Machine-learning estimates for materials that may not exist (not simulated directly).

When amorphous B$_{59}$H$_{37}$Ni$_4$ (density 1.470 g/cm³) is calculated with ML-r²SCAN+rVV10 (remark: a learned potential made the glass), the Young's modulus is 72 GPa.
We ran ML-DFT (r2SCAN) on tetragonal Hg$_2$MgZnS$_4$ [I$\bar{4}$2m, No. 121] and found that its static permittivity is 12.8.